Estimates, from a fitted model

Columns: ML-estimated longitudinal sound velocity [km/s]; ML-estimated formation enthalpy [eV/atom]; ML-estimated bulk modulus B [GPa]; ML-estimated thermal conductivity k [W/(m K)]; ML-estimated shear modulus [GPa]
InAsS: 3.97, -0.47, 53, 2.5, 27
KEuCl4: 3.19, -2.41, 22, 1.5, 9
SrHfAs₂O₈: 4.82, -2.49, 62, 3.1, 39
Ba₀.₄₂Ni₄Sb₅.₃₉Sn₆.₆₁: 4.29, -0.27, 90, 22, 44
LaNi: 3.21, -0.27, 53, 19, 14
Tl₀.₈₉Ag₀.₁₁InTe₂: 2.46, -0.39, 22, 0.39, 14
DyAsRh: 4.58, -1.18, 120, 6.6, 55
Zn₂Sn₂AsSb₃: 3.92, -0.14, 55, 2.3, 25
InCoSe₂: 3.54, -0.45, 47, 2.4, 21
Ba₃Bi₂: 2.74, -1.07, 29, 0.9, 15
Mg₂Si₀.₄₉Ge₀.₄₈Sn₀.₀₂Bi₀.₀₁: 6.6, -0.30, 54, 3.4, 46
WI₆: 1.92, -0.14, 12, 0.9, 7.2
CaGaIn₃N: 4.02, -0.32, 57, 12, 32
Ni₀.₂Ge₀.₈: 4.70, -0.11, 100, 30, 49
Au₀.₉₇Fe₀.₀₃Cl₃: 2.20, -0.34, 14, 1.4, 6.3
AlAg3C2: 4.72, 0.45, 100, 9, 39
HoSbPt: 4.20, -1.29, 130, 3.0, 58
TbSbPt: 4.07, -1.28, 110, 3.0, 52
F₂: 2.49, -0.22, 4.0, 2.3, 3.5
CrSnTe₃: 2.83, -0.31, 33, 1.2, 17
Nb₂GeIr: 5.4, -0.57, 230, 10, 100
Cd₀.₆Mg₁.₄Ge₀.₄₄Sn₀.₅₅Sb₀.₀₁: 4.50, -0.25, 48, 2.0, 33
ZnF [Fm-3m, no. 225]: 4.46, -1.82, 67, 7.6, 23